Estimates, from a fitted model

compound | ML-estimated c-axis lattice constant [nm]
Ca<sub>2.95</sub>Mn<sub>0.05</sub>BO<sub>3</sub>As [P6<sub>3</sub>/mmc] 1.324
O10 Si4 Sr1 V1 [P4/ncc] 1.144
Fe1 Pd4 Te1 [P6/mmm] 0.582
Fe3 Rh1 [P6<sub>3</sub>/mmc] 0.4656
B7 Ir3 Mg1 [R-3c] 0.920
B2 Os2 Pr1 [I4/mmm] 0.928
SrFe0.95Ni0.05S2 [P4/nmm] 0.842
Ce1 Ge2 Rh2 [I4/mmm] 1.045
Tm<sub>12</sub>Fe<sub>3.07</sub>Pb<sub>1.93</sub> [I4/mmm] 0.756
Co1 In2 O4 [P-3m1] 0.998
Fe<sub>0.37</sub>Ni<sub>0.63</sub>Sb<sub>2</sub>O<sub>4</sub> [P4<sub>2</sub>/mbc] 0.664
Br2 O3 Si2 [R-3] 1.214
As1 Sb3 Se3 [R3m] 4.167
Ag1 N1 Sr1 [P6<sub>3</sub>/mmc] 0.723
GaHfIr [P-62m] 0.3868
Nd2 O5 W1 [P4/n] 0.677
Ba1 F6 W1 [R-3] 0.836
Ge0.855Sn0.095Se [P63mc] 1.461
Ba1 F6 Mo1 [R-3m] 0.841
Br1 Ga2 K1 Se3 [I-4] 0.939
Sr<sub>2</sub>CoO<sub>2</sub>Cr<sub>1.8525</sub>Al<sub>0.0975</sub>S<sub>2</sub> [I4/mmm] 1.833
HoTi4 [P3112] 0.524
SrNaCoF6 [P42/mnm] 0.854
Ni1 Rh2 Ru1 [P4/mmm] 0.4496